ML-r2SCAN with HSE06 band edges gives As_Se in Cu₂Lu₂SeS₃ (space group C2, #5) (remark: further charges may be stable) an ε(0/-) − Ev of 0.58 eV.

ML-r²SCAN gives BaLa₄Ga₃Ag₅Au (space group R-3, #148) an unscreened plasma frequency of 2.25 eV.

ML-r2SCAN+rVV10 predicts that melt-quenched amorphous Hf₁₅.₅Mg₁₀.₆Zn₉Al₅.₇O₅₉.₂ (remark: a learned potential made the glass) has a gravimetric density of 6.58 g/cm^3.

ML-r2SCAN+rVV10 predicts that RbMgScS₃ (space group Cmcm, #63) has a hole effective mass of 1.01 mₑ.

ML-r2SCAN+U+rVV10 gives VF3·3H2O (space group R3m) a formation energy of -1.73 eV per atom.

ML-r2SCAN+rVV10 gives SrSnUS₆ (space group P-31c, #163) an effective mass of electrons of 10.8 mₑ.

ML-r2SCAN+rVV10 predicts that melt-quenched amorphous gallium-selenium (43 at.% Ga and 57 at.% Se) (remark: a learned potential made the glass) has a Young's modulus E of 40.6 GPa.

ML-r²SCAN predicts that YbMnSi (space group Pnma, #62) has an unscreened plasma frequency of 1.30 eV.

ML-HSE06 with spin–orbit coupling gives the interface of In₀.₆₂₅Ga₀.₃₇₅As₀.₅P₀.₅ with In₀.₃₁₂₅Al₀.₆₈₇₅As₀.₅₆₂₅Sb₀.₄₃₇₅, pseudomorphic on InAs(001) (remark: this method failed a lab check) a CBM of the second layer relative to the first layer of 0.80 eV.

ML-r²SCAN predicts that amorphous Co83Zr9B4Ta4 (remark: a learned potential made the glass) has a ΔE_form of 0.02 eV per atom.

ML-r2SCAN on a learned potential's paths predicts that interstitial niobium (Nbᵢ) diffusion in Nb₂C (space group P-31m, #162) (path: the easiest) has an activation barrier for hopping of 0.85 eV.

ML-r2SCAN+rVV10 with HSE06 band edges gives Sb_Te in Ca₅MgTe₆ (space group C2/m, #12) (remark: further charges may be stable) an ε(+/0) − Ev of 0.27 eV.